Rough figures, taken from calculations and perturbed at random

When the Li_Ga–As_N center in wurtzite gallium(III) nitride is calculated with approximate HSE06 hybrid DFT (remark: As_N–Li_Ga can rearrange into a lower defect), the E_c − ε(0/-1) is 1.65 eV. We ran approximate HSE06 hybrid DFT on the Sr_Hf–Sc_Hf center in o-hafnia (Pca2_1) (remark: the host may rearrange around Sc_Hf–Sr_Hf(+1)) and found that its E_c − ε(+1/0) is 4.8 eV. We ran approximate HSE06 hybrid DFT on Ti_Hf in zircon-type hafnium orthosilicate and found that its E_c − ε(0/-1) is 3.94 eV. We ran approximate HSE06 hybrid DFT on Bi on Si's site next to interstitial H in diamond cubic Si (Fd-3m) (remark: at or just beyond a band edge in HSE06) and found that its E_c − ε(+2/0) is 0.8 eV. When Be on B's site next to Mg on B's site in BN (F-43m) is calculated with approximate HSE06 hybrid DFT, the E_c − ε(-1/-2) is 4.09 eV. When the H_i–In_Ga center in beta-gallium(III) oxide is calculated with approximate HSE06 hybrid DFT (remark: at or just beyond a band edge in HSE06), the E_c − ε(+1/-1) is -0.5 eV. When the Ta_Hf–N_O center in HZO (Pc) (compositionally ordered alloy) is calculated with approximate HSE06 hybrid DFT, the E_c − ε(0/-1) is 0.48 eV. When S on C's site next to interstitial F in 4H-SiC (P63mc) is calculated with approximate HSE06 hybrid DFT, the E_c − ε(+3/+1) is 3.9 eV.